Surrogate-model predictions

{"formula": "alpha-Al2O3", "case": "Li-Zn pair (Li_i–Zn_Al)", "xc": "surrogate HSE", "binding energy of the complex for (Zn_Al-Li_i)^+2 formed from Zn_Al^+1 + Li_i^+1 (positive = bound) [eV]": -0.05}
{"formula": "wurtzite BeO", "case": "Cu-Ga pair (Cu_i–Ga_Be)", "xc": "ML-estimated HSE", "binding energy of the complex for (Ga_Be-Cu_i)^-2 formed from Ga_Be^-1 + Cu_i^-1 (positive = bound) [eV]": 1.32}